Machine-learning estimates, not calculations

Task: estimate the estimated r²SCAN+rVV10 result for an orthorhombic Na2PtO2(011)/rhombohedral Al2O3(01-12) stack.
Answer: work of separation 0.8 J/m²

Q: What does estimated r²SCAN+rVV10 give for a rhombohedral MoB2(10-11)/orthorhombic ScGe(111) stack?
A: The work of separation is 3 J/m².

Q: What does estimated r²SCAN+rVV10 give for a cubic pyrochlore Ca2Ta2O7(100)/hexagonal CdSe(11-20) stack?
A: The work of separation is 0.7 J/m².

Task: estimate the estimated r²SCAN+rVV10 result for I4/mcm Zr2Ni(211) on Cmcm YSi(010).
Answer: work of separation 2.4 J/m²

Q: What does estimated r²SCAN+rVV10 give for a tetragonal ZrH2(101)/rhombohedral BaNiF6(11-20) stack (remark: this method failed a lab check: work of separation)?
A: The work of separation is 3.7 J/m².

Q: What does estimated r²SCAN+rVV10 give for Ti(0001) on Zr-ended ZrB2(0001) (aluminium diboride structure) (remark: this method has passed no lab check, and failed one on pairs that react)?
A: The work of separation is 4.3 J/m².

Q: What does estimated r²SCAN+rVV10 give for an orthorhombic PtGe2(010)/trigonal BaMg2Sb2(10-11) stack (remark: this method failed a lab check: work of separation)?
A: The work of separation is 0.9 J/m².

Q: What does estimated r²SCAN+rVV10 give for a cubic YP(100)/hexagonal MoC(10-10) stack?
A: The work of separation is 2 J/m².

Task: estimate the estimated r²SCAN+rVV10 result for a cubic PdCu3(110)/cubic BP(110) stack (remark: this method failed a lab check: work of separation).
Answer: work of separation 2.5 J/m²

Q: What does estimated r²SCAN+rVV10 give for a tetragonal K2UO4(001)/orthorhombic Ba3P4(110) stack?
A: The work of separation is 0.4 J/m².

Q: What does estimated r²SCAN+rVV10 give for a hexagonal TaSi2(10-10)/hexagonal NbB2(0001) stack?
A: The work of separation is 4.5 J/m².

Task: estimate the estimated r²SCAN+rVV10 result for a tetragonal Hf3Ge2(110)/monoclinic Cu2GeS3(010) stack (remark: this method failed a lab check: work of separation).
Answer: work of separation 3 J/m²